# Machine-learning estimates (not first-principles results)

When strontium zirconium oxide (Sr6ZrO8) [Fm-3m, no. 225] (at 300 kelvin) is calculated with ML-DFT (r2SCAN), the isotopically pure lattice thermal conductivity is 5 W/(m K). We ran ML-r2SCAN+D4 on potassium yttrium neptunium sulfide (K3Y2NpS6) [C2/m, no. 12] and found that its mean lattice thermal conductivity with one isotope of each element at 300 K by the Boltzmann equation in r2SCAN is 4 W/(m K). When In8Se7S5 [Imm2] is calculated with ML-DFT (r2SCAN), the mean lattice thermal conductivity with one isotope of each element at 300 K by the Boltzmann equation in r2SCAN is 2.0 W/(m K). We ran ML-DFT (r2SCAN) on Na5LuMo4O16 [I41/a] (at 300 K) and found that its isotopically pure lattice thermal conductivity is 1.1 W/(m K). We ran ML-r2SCAN+rVV10 on scandium bismuth sulfide (Sc3BiS6) [P2_1/m, no. 11] and found that its mean lattice thermal conductivity with one isotope of each element at 300 K by the Boltzmann equation in r2SCAN is 1.6 W/(m K). We ran ML-r2SCAN+rVV10 on Li4Cd9P10 [C2] (temperature: 300) and found that its mean lattice thermal conductivity with one isotope of each element at 300 K by the Boltzmann equation in r2SCAN is 1.3 W/(m K). We ran ML-r2SCAN+rVV10 on Ca3Se4I2 [F-43m] (at 300 K) and found that its isotopically pure lattice thermal conductivity is 0.7 W/(m K). When Ag3Ta4Li8NaTe16 [Imm2, no. 44] (at 300 kelvin) is calculated with ML-DFT (r2SCAN), the isotopically pure lattice thermal conductivity is 0.7 W/(m K). We ran ML-r2SCAN+rVV10 on cobalt gallium aluminum oxide (CoGaAl2O6) [Cm, no. 8] and found that its mean lattice thermal conductivity with one isotope of each element at 300 K by the Boltzmann equation in r2SCAN is 36 W/(m K). When GaCsOF2 [Pbcm, no. 57] (temperature: 300) is calculated with ML-DFT (r2SCAN), the mean lattice thermal conductivity with one isotope of each element at 300 K by the Boltzmann equation in r2SCAN is 0.9 W/(m K). We ran ML-r2SCAN+rVV10 on potassium silver vanadium selenide (K2AgVSe4) [P2_1, no. 4] (at 300 kelvin) and found that its isotopically pure lattice thermal conductivity is 0.3 W/(m K). We ran ML-DFT (r2SCAN) on ordered In0.5GaAl0.5O3 [P-1, no. 2] (at 300 kelvin) and found that its isotopically pure lattice thermal conductivity is 13 W/(m K). We ran ML-r2SCAN+U on cesium potassium cerium fluoride (Cs2KCeF6) [Pm, no. 6] (at 300 kelvin) and found that its isotopically pure lattice thermal conductivity is 0.7 W/(m K). When AuAsTe2 [P2, no. 3] (temperature: 300) is calculated with ML-r2SCAN+rVV10, the mean lattice thermal conductivity with one isotope of each element at 300 K by the Boltzmann equation in r2SCAN is 1.6 W/(m K). We ran ML-DFT (r2SCAN) on magnesium gallium oxide (MgGa2O4) [P2_13, no. 198] (at 300 kelvin) and found that its isotopically pure lattice thermal conductivity is 13 W/(m K). We ran ML-r2SCAN+rVV10 on ordered SrZnSe0.5S1.5 [Cmm2, no. 35] and found that its mean lattice thermal conductivity with one isotope of each element at 300 K by the Boltzmann equation in r2SCAN is 2.2 W/(m K). We ran ML-r2SCAN+rVV10 on barium silver uranium sulfide (Ba3AgUS6) [R-3c, no. 167] and found that its mean lattice thermal conductivity with one isotope of each element at 300 K by the Boltzmann equation in r2SCAN is 0.7 W/(m K). When BaNb2Te6 [Pbcn] (at 300 K) is calculated with ML-DFT (r2SCAN), the isotopically pure lattice thermal conductivity is 0.7 W/(m K). We ran ML-DFT (r2SCAN) on nickel strontium oxide (Ni2SrO3) [Cmc2_1, no. 36] (temperature: 300) and found that its mean lattice thermal conductivity with one isotope of each element at 300 K by the Boltzmann equation in r2SCAN is 3 W/(m K). We ran ML-DFT (r2SCAN) on barium hafnium titanium sulfide (Ba3Hf2TiS9) [P-3m1, no. 164] (at 300 kelvin) and found that its isotopically pure lattice thermal conductivity is 2.1 W/(m K). We ran ML-DFT (r2SCAN) on Ca3Te2O9 [R-3c] (at 300 K) and found that its isotopically pure lattice thermal conductivity is 2.0 W/(m K). When cesium zirconium fluoride (CsZrF5) [P4/mmm, no. 123] (at 300 kelvin) is calculated with ML-DFT (r2SCAN), the isotopically pure lattice thermal conductivity is 1.2 W/(m K). We ran ML-DFT (r2SCAN) on ordered ErI1.5Br1.5O9 [P2_1/c, no. 14] (at 300 kelvin) and found that its isotopically pure lattice thermal conductivity is 1.3 W/(m K). We ran ML-DFT (r2SCAN) on sodium lead actinium selenide (NaPb2AcSe4) [R-3, no. 148] and found that its mean lattice thermal conductivity with one isotope of each element at 300 K by the Boltzmann equation in r2SCAN is 0.8 W/(m K).